{"compound": "Ge3N4", "space_group": "P21/c", "method": "ML-r²SCAN+rVV10", "remark": "without LO-TO splitting", "highest Γ-point phonon frequency [cm^-1]": 965}
{"compound": "Li6Y3Pu3As2O21", "space_group": "#4", "method": "ML-r²SCAN", "heat of formation [eV atom⁻¹]": -2.68}
{"compound": "amorphous SrO–SiO2–Sc2O3 (69 mol% SrO, 29.4 mol% SiO2, 1.5 mol% Sc2O3)", "method": "ML-r²SCAN", "remark": "a learned potential made the glass", "form. energy [eV atom⁻¹]": -3.16}
{"compound": "Hf2SnP", "space_group": "#194", "method": "ML-r²SCAN", "plasma energy [eV]": 4.45}
{"compound": "amorphous ZnO on InP", "method": "ML-r²SCAN with hybrid band edges", "remark": "a learned potential made the glass; this method failed a lab check", "electron tunneling barrier [eV]": 0.08}
{"compound": "Ir(111)–LiYF4(101) (scheelite type) interface", "method": "ML-r²SCAN+rVV10 with HSE06 band edges", "n-SBH [eV]": 5.00}
{"compound": "Mn(NH3)2Br2", "space_group": "#12", "method": "ML-HSE", "high-frequency dielectric constant": 2.98}
{"compound": "MgCdGe2As4", "space_group": "#82", "system": "In on the Cd site (InCd)", "method": "ML-DD-RSH-CAM", "remark": "further charges may be stable", "(0/+1) thermodynamic transition level above the valence band edge [eV]": 1.20}
{"compound": "Sn(100)/ML WSi2N4", "method": "ML-r²SCAN+rVV10 with HSE06 band edges", "remark": "this method failed a lab check", "n-SBH [eV]": 1.08}
{"compound": "interface between amorphous Sc0.7Mg0.3O0.98N0.25 and GaN", "method": "ML-r²SCAN with hybrid band edges", "remark": "a learned potential made the glass; this method failed a lab check", "electron tunneling barrier [eV]": 1.24}
{"compound": "Zr7TiO16", "space_group": "#115", "method": "ML-r²SCAN", "static dielectric constant κ": 42.4}
{"compound": "rhombohedral RbLuO2(0001) on cubic BN(110)", "method": "ML-r²SCAN+rVV10", "remark": "this method failed a lab check", "work of separation [J/m2]": 0.32}
{"compound": "CaPd(GaO3)2", "space_group": "R-3", "method": "ML-r²SCAN", "static dielectric constant κ": 11.3}
{"compound": "Y0.5La0.5ScO3/Ba0.5Pb0.5Hf0.25Ti0.75O3, (001) orientation, at the in-plane lattice constant of NaTa0.5Sb0.5O3", "method": "an ML model of a dielectric-dependent hybrid with spin–orbit coupling", "remark": "this method failed a lab check", "conduction band lineup (Ba0.5Pb0.5Hf0.25Ti0.75O3 measured from La0.5Y0.5ScO3) [eV]": -2.99}
{"compound": "Mg2Hg3S5", "space_group": "I-4m2", "system": "S on Hg's site", "method": "ML-HSE", "remark": "further charges may be stable", "(0/+1) thermodynamic transition level above the valence band edge [eV]": 0.66}
{"compound": "Cmcm La3TaO7(100) on P63mc CdSe(11-20)", "method": "ML-r²SCAN+rVV10 with HSE06 band edges", "valence band lineup (La3TaO7 measured from CdSe) [eV]": -0.94}